A fitted model's guesses for known or invented materials.

Crystal, Space group, Method, Result
Ca1 Ge1 S2, No. 6, ML-r2SCAN and r2SCAN+rVV10, high-frequency dielectric constant ε_∞ 10
Bi1 Cs2 Te1 Y1, No. 57, ML-r2SCAN meta-GGA, electronic part of the relative permittivity at the r²SCAN level 5.5
Ag3 S1 Se2 Ta1 Te1, No. 15, ML-r2SCAN meta-GGA, electronic part of the relative permittivity at the r²SCAN level 5.6
B2 O5 Sr2, No. 14, ML-r2SCAN meta-GGA, high-frequency dielectric constant ε_∞ 2.7
Ge2 In1 Nb1 O8, No. 119, ML-PBEsol+U, high-frequency dielectric constant ε_∞ 4.9
SrIn2O4, Pnma, ML-HSE06 hybrid DFT, high-frequency dielectric constant ε_∞ 4.0
Ag2 Ga2 S3 Se1, No. 5, ML-r2SCAN meta-GGA, electronic part of the relative permittivity at the r²SCAN level 6.6
Ge1 Li6 Sb6 Sn1 Te14, No. 146, ML-HSEsol, high-frequency dielectric constant ε_∞ 19
Cd6 F30 Pd5 Zn4, No. 111, ML-r2SCAN and r2SCAN+rVV10, high-frequency dielectric constant ε_∞ 2.9
trirutile-type NiTa2O6, -, "ML-HSE06, on the structure from r2SCAN+U", high-frequency dielectric constant ε_∞ 4.8
Eu1 La2 O7 Sb1, No. 74, ML-r2SCAN meta-GGA, high-frequency dielectric constant ε_∞ 4.5
Ca1 Co1 F15 Fe3, No. 7, ML-HSE06 hybrid DFT, high-frequency dielectric constant ε_∞ 2.6
Fr1 S2 Sm1, No. 166, ML-r2SCAN and r2SCAN+rVV10, high-frequency dielectric constant ε_∞ 4.8
As1 Be1 K1, No. 187, ML-r2SCAN and r2SCAN+rVV10, high-frequency dielectric constant ε_∞ 6.2
S1 Si1, No. 5, ML-r2SCAN and r2SCAN+rVV10, high-frequency dielectric constant ε_∞ 6.4
B1 La1 O12 S3, No. 15, ML-r2SCAN meta-GGA, high-frequency dielectric constant ε_∞ 2.5
SrMn2Zn3C2O10, Cm, "ML-HSE06, on the structure from r2SCAN+U", high-frequency dielectric constant ε_∞ 3.2
Ag1 Na5 S7 Si2, No. 15, ML-r2SCAN meta-GGA, electronic part of the relative permittivity at the r²SCAN level 4.0
Co2 O7 P1 V1, No. 8, ML-HSE06 hybrid DFT, high-frequency dielectric constant ε_∞ 3.9
Co1 Mg6 N5, No. 193, ML-r2SCAN and HSE06, high-frequency dielectric constant ε_∞ 5.3
RbBaF6, Pm-3, ML-HSE06 hybrid DFT, high-frequency dielectric constant ε_∞ 2.5
Nb1 O6 Tl1 Zr1, No. 102, ML-HSE06 hybrid DFT, high-frequency dielectric constant ε_∞ 5.1
As1 Ge3 K1 P2, No. 62, ML-HSEsol, high-frequency dielectric constant ε_∞ 8
NaLiTeO4, P212121, ML-r2SCANh, high-frequency dielectric constant ε_∞ 2.7
C12H24IRbO6, R-3, ML-r2SCAN and r2SCAN+rVV10, high-frequency dielectric constant ε_∞ 2.5
Ag1 In1 Se4 Sn1, No. 82, ML-r2SCAN and PBEsol+U, high-frequency dielectric constant ε_∞ 8
AsO(PO4), Cc, ML-HSE06 hybrid DFT, high-frequency dielectric constant ε_∞ 2.9
Bi1 O9 Sm3 W1, No. 173, ML-r2SCAN meta-GGA, high-frequency dielectric constant ε_∞ 4.7
O2 Rb1 Sm1, No. 166, ML-HSE06 hybrid DFT, high-frequency dielectric constant ε_∞ 3.4
Al2Sb2Te5W2Se7, Cc, ML-HSE06 hybrid DFT, high-frequency dielectric constant ε_∞ 11
GaSbSe, Pbam, ML-r2SCAN and r2SCAN+rVV10, high-frequency dielectric constant ε_∞ 9
Ca1 Cr1 Mn1 N1 O8 Ta2, No. 1, ML-r2SCAN+U and HSE06, high-frequency dielectric constant ε_∞ 4.8